Machine-learning estimates, not calculations

ML-predicted r2SCAN+rVV10 gives Pm-3m HoHg(111) on Cmce Ba5Sb4(201) (remark: this method failed a lab check: work of separation) an interface separation energy of 1.5 J/m^2.

ML-predicted r2SCAN+rVV10 gives P63/mmc Co(0001) on R-3m Sr3P2O8(01-15) (remark: this method failed a lab check: work of separation) an interface separation energy of 0.9 J/m^2.

ML-predicted r2SCAN+rVV10 predicts that Cmcm Hf3AlN(001) on Pm-3m CoGa(110) has an interface separation energy of 3.3 J/m^2.

ML-predicted r2SCAN+rVV10 predicts that bcc sodium(110)/fcc platinum(111) has an interface separation energy of 2.2 J/m^2.